Estimated by a model fitted to DFT

According to estimated r²SCAN, bismuth diffusing interstitially in Y<sub>2</sub>O<sub>3</sub> (#206) (bixbyite, q=+3) has a migration barrier of 1.66 eV. At the surrogate HSE level, C on N's site next to interstitial Co in wurtzite AlN (P63mc) shows a binding energy (E<sub>F</sub> = E<sub>v</sub> + E<sub>g</sub>/2, energy released on pairing) of 1.2 eV.